compound & symmetry & functional & A_U \\
\hline
IrCu6Au & P1 & ML-r2SCAN meta-GGA & 1.33 \\
CaGd4In5 & P4/mmm & ML-r2SCAN meta-GGA & 4.4 \\
Ti3V3Pd2 & R32 & ML-r2SCAN meta-GGA & 0.183 \\
TaAl & P63/mmc & ML-r2SCAN meta-GGA & 0.82 \\
ordered Ba2.25Sr0.75Ga2N4 & P4/nbm & ML-r2SCAN+rVV10 & 0.58 \\
PtAlSi & F-43m & ML-r2SCAN meta-GGA & 0.36 \\
C30H18F4 & P-1 & ML-r2SCAN+rVV10 & 5.6 \\
Y3Al2Sn2 & Immm & ML-r2SCAN meta-GGA & 0.49 \\